FrK2As [P63cm, #185]; ML-r²SCAN+rVV10 (remark: without LO-TO splitting); highest-frequency Γ mode without LO–TO splitting 135 cm⁻¹
amorphous Sb13Si11Se76; ML-r²SCAN+D3 (remark: a learned potential made the glass); per-atom formation energy -0.15 eV/atom
aluminium niobate (AlNbO4) [Cmcm, #63]; ML-DFT (r2SCAN); ε(0) 9.7
InGa2AlO6 [P21/m, #11], Mg_Ga defect; ML-hybrid DFT (HSE06) (remark: further charges may be stable); (0/-) defect level above the top of the valence band 0.79 eV
Ca3PuZn4Cd9 [C2/m, #12]; ML-DFT (r2SCAN); ħω_p 3.09 eV
Li2Al2SeS3 [C2, #5], As_S defect, growth conditions giving the lowest defect formation energy; ML-r²SCAN with HSE06 band edges (remark: further charges may be stable); ΔHf (EF = E_VBM + Eg/2) 1.24 eV
amorphous tin-germanium-sulfur (11 at.% Sn, 18 at.% Ge and 71 at.% S); ML-DFT (r2SCAN) (remark: a learned potential made the glass); ε(0) 7.6
Cs2Na2ThO4 [C2/m]; ML-DFT (r2SCAN); electron effective mass 0.54 m0
MnNi5Rh4 [C2/m, #12], (010)-oriented surface; ML-DFT (r2SCAN); surface energy γ 2.31 J m⁻²
Sr3CaPtO6 [R-3c], (02-21) surface, from the bulk band edges; ML-hybrid DFT (HSE06); ionization potential 4.91 eV
SrCaGa4O8 [R3m], at 300 K; ML-DFT (r2SCAN); lattice thermal conductivity κ_pure of isotopically pure material 1.76 W/(m·K)
C8H14ClN3O4 [P-1, #2]; ML-hybrid DFT (HSE06); estimated energy gap 4.40 eV
Ba3AlAs3 [P63/m, #176]; ML-DFT (r2SCAN); shear modulus G 15.9 GPa
V(110) on CeO2(110) (fluorite structure); ML-r²SCAN+rVV10 with HSE06 band edges; n-type barrier height 0.50 eV
Pb2HfTiO6 [C2, #5], O vacancy hopping, ion charge: -2, path: the easiest; ML-r²SCAN on a learned potential's paths; migration barrier 0.50 eV
Ti4C3N [I4/mmm, #139]; ML-DFT (r2SCAN); estimated energy gap 0.00 eV
Ca24NiP16Pd7 [R-3m]; ML-DFT (r2SCAN); shear modulus G 32.9 GPa
LaLuS3 [Pnma], at 300 K; ML-DFT (r2SCAN); lattice thermal conductivity κ_pure of isotopically pure material 1.98 W/(m·K)
Pd2Bi [P63/mmc, #194], (11-20)-oriented surface; ML-DFT-PBEsol; work function 4.48 eV
Be3Zn3Si2As4P8 [P1, #1]; ML-DFT (r2SCAN); shear modulus G 59 GPa
GaAs1−xSbx (x = 0.6875)/ZnxMg1−xSe (x = 0.6875) heterojunction on a (110) GaAs substrate; ML-HSE06 + SOC (remark: this method failed a lab check); conduction band lineup (Zn0.6875Mg0.3125Se measured from GaAs0.3125Sb0.6875) 0.17 eV
TiSi2(010) (Fddd)/cubic TbZn(110) junction; ML-r²SCAN+rVV10 (remark: this method failed a lab check); work of separation W_sep 2.73 J m⁻²
SrMg4Ga5Rh4 [C2/m, #12]; ML-DFT (r2SCAN); incompressibility 88 GPa
SrPtAs [I41md], As and Pt on each other's sites, charge: 0; ML-DFT (r2SCAN); formation energy of a pair of neighbouring anti-site defects 1.49 eV